These calculated values have been blurred a little, so none is exact.

Q: What is the approximate r²SCAN upper bound on the 3D migration barrier for molybdenum diffusing interstitially in HfO₂ (Pca2₁, polar orthorhombic, charge state +2) (remark: If the spin changes on the way, to 2 unpaired electrons, the barrier in r2SCAN could be as low as 2.79 eV; If the spin changes on the way, to 2 unpaired electrons, the barrier in HSE06 could be as low as 2.98 eV)? A: about 3.91 eV.
Within the approximate HSE approximation, the binding energy of the complex for Si(La)⁺ + Oᵢ²⁻ ⇌ (Si(La)-Oᵢ)⁻ (energy released on pairing) for the silicon-oxygen pair (Si(La)–Oᵢ) in A-La₂O₃ takes the value about 1.2 eV.
The approximate HSE functional places the binding energy of the complex for neutral pair from neutral constituents (energy released on pairing) for C on Si's site next to a vacancy of O in α-quartz SiO2 (P3221) (remark: C_Si–v_O(0) may not be converged; C_Si–v_O(0) has rearranged away from the named sites) at 0.68 eV.
For In substituting for Si in plane 2 (site 2, 4 Si neighbors) at the a-Ti₀.₅₀Si₀.₅₀/Si interface, sample 10, we find the approximate r2SCAN (VASP, relaxed, spin orbit: False) energy of segregation from the bulk to be -0.8 eV.
For a system consisting of Mn_Al, Mn_Ga or Mn_In at the In₀.₅Al₀.₅P/In₀.₅Ga₀.₅P(001) interface (1.55×10¹⁴ cm⁻²), the approximate r²SCAN E(solute at interface) − E(solute in bulk In₀.₅Ga₀.₅P) is -0.04 eV.
Density functional theory with approximate HSE puts the binding energy of the complex for neutral pair from neutral constituents (energy released on pairing) for the fluorine-tin pair (FO–SnGa) in InGaZnO₄ (P2/m, ordered alloy phase) at about -0.17 eV.
Result for the carbon-indium pair (CGa–InGa) in GaN, approximate r²SCAN level, binding energy of the complex for C(Ga)²⁺ + In(Ga)⁰ ⇌ (C(Ga)-In(Ga))²⁺ (energy released on pairing): about 0.7 eV.
The (5+/6+) defect level above the top of the valence band that approximate HSE assigns to the nitrogen-lithium pair (N(O)–Liᵢ) in monoclinic HfO₂ (P2₁/c) (remark: N_O–Li_i(+6) may not be converged; N_O–Li_i(+5) may not be converged) is 0.42 eV.
System: nitrogen diffusing interstitially in MgO (charge state -1); functional: approximate r²SCAN; E_mig for 3D diffusion: about 1.14 eV.
Property: (2+/3+) defect level below the bottom of the conduction band; system: the nitrogen-nitrogen pair (NO–NO) in ordered Hf₀.₅Zr₀.₅O₂ (Pc, ordered alloy phase); approximate HSE value: about 3.71 eV.
